Machine-learning estimates, not calculations

When the first-neighbour pair formed by substitutional Ag on the Si site and an extra H atom between lattice sites in β-Si3N4 is calculated with ML-predicted HSE06, the binding energy (positive if they attract) (Fermi level at the valence band's top) is 0.65 eV.